Machine-learning estimates, not calculations

## NbGe2 (10-10) (P6_222)/BaBiO3 (010) (C2/m)
ML-predicted r²SCAN+rVV10 results
remark: this method failed a lab check: work of separation
ideal work of separation (W_sep): 2.81 J m⁻²

## Ni (001) deposited on B-terminated ScB2 (0001)
ML-predicted r²SCAN+rVV10 results
remark: this method has passed no lab check, and failed one on pairs that react
separation work: 5.62 J m⁻²

## CdP2 (010) (Pna2_1)/Cd2GeAs4 (001) (Pnma)
ML-predicted r²SCAN+rVV10 results
ideal work of separation (W_sep): 0.39 J m⁻²

## Ibam SiSe2(110) on Pnma SrHfO3(010)
ML-predicted r²SCAN+rVV10 results
ideal work of separation (W_sep): 0.38 J m⁻²

## Fm-3m CaO(100) on Fd-3m La2Sn2O7(100)
ML-predicted r²SCAN+rVV10 results
ideal work of separation (W_sep): 1.21 J m⁻²

## ZrIr3 (100) (Pm-3m)/GaSe (0001) (P-6m2)
ML-predicted r²SCAN+rVV10 results
remark: this method failed a lab check: work of separation
ideal work of separation (W_sep): 1.24 J m⁻²

## V (110) deposited on rutile-type GeO2 (110)
ML-predicted r²SCAN+rVV10 results
remark: this method failed a lab check: a work of adhesion's change between two substrates
separation work: 3.12 J m⁻²

## P-6m2 WN(10-12) on Fm-3m ThP(100)
ML-predicted r²SCAN+rVV10 results
ideal work of separation (W_sep): 3.25 J m⁻²